Surrogate-model predictions

According to ML-HSE06, the first-neighbour pair formed by Sc substituting for Si and the Cl-on-C substitution in 4H-SiC (space group P63mc) has an energy gain upon Cl_C(-1) + Sc_Si(-1) → Cl_C–Sc_Si(-2) of 0.78 eV. According to estimated HSE06, a complex of Mg replacing a Zr atom and Na at a Zr site in monoclinic ZrO2 has a binding energy of the complex formed via Mg_Zr(0) + Na_Zr(-1) → Mg_Zr–Na_Zr(-1) of 1.07 eV. At the surrogate HSE06 level, Na substituting for Si paired with a Li interstitial in β-Si3N4 shows a pair binding energy for a Fermi level at mid-gap of 2.71 eV. At the ML-estimated HSE06 level, the W_Sc-V_O pair in bixbyite Sc2O3 shows a pair binding energy for a Fermi level at mid-gap of -0.45 eV. At the ML-estimated HSE06 level, the Cl_O-Ge_Cu pair in cuprite Cu2O shows a pair binding energy at total charge 0 of 0.9 eV. At the ML-HSE06 level, Y on Al's site next to Zr on Al's site in α-Al2O3 shows a binding energy with the Fermi level at mid-gap of 0.19 eV. According to ML-estimated HSE06, the P_Ge-Pd_Ge pair in germanium has a neutral complex dissociation energy of 0.97 eV. According to ML-estimated HSE06, the Cu_Si-In_Si complex in c-Si has an energy lowering upon pairing, Cu_Si(-1) + In_Si(-1) → Cu_Si–In_Si(-2) of 0.54 eV. According to ML-HSE06, the first-neighbour pair formed by a single Ga atom replacing Zn and Hf substituting for Zn in wurtzite ZnO (space group P63mc) has a charge-neutral pair binding energy of -0.87 eV. At the ML-HSE06 level, the nearest-neighbour configuration of Na on the Hf sublattice and the Ba_Si substitutional defect in hafnon, HfSiO4 shows an association energy for Ba_Si(0) + Na_Hf(-3) → Ba_Si–Na_Hf(-3) of 1.29 eV. At the surrogate HSE06 level, the Ca_Ce substitutional defect paired with one Ga atom in place of a host Ce atom at nearest-neighbour distance in fluorite CeO2 shows an association energy for Ca_Ce(0) + Ga_Ce(-1) → Ca_Ce–Ga_Ce(-1) of 0.87 eV. At the ML-estimated HSE06 level, In on La's site next to Zr on Al's site in rhombohedral LaAlO3 shows an energy lowering upon pairing, In_La(+1) + Zr_Al(+1) → In_La–Zr_Al(+2) of 0.07 eV. According to ML-HSE06, Mo occupying one Ga site directly beside substitutional Zr on the Ga site in β-Ga2O3 has a binding energy (positive if they attract) (Mo_Ga(0) + Zr_Ga(+1) → Mo_Ga–Zr_Ga(+1)) of 0.08 eV. According to surrogate HSE06, La on Al's site next to interstitial N in wurtzite AlN (space group P63mc) has a binding energy (positive if they attract) (La_Al(0) + N_i(-3) → La_Al–N_i(-3)) of 0.8 eV. According to ML-HSE06, a nearest-neighbor pair of selenium substituting for oxygen and oxygen on the germanium site in α-quartz GeO2 (space group P3121) has a binding energy with pair and constituents neutral of 2.3 eV. According to ML-predicted HSE06, S on O's site next to Zn on In's site in bixbyite In2O3 has a binding energy (positive if they attract) (S_O(+4) + Zn_In(-1) → S_O–Zn_In(+3)) of 2.93 eV.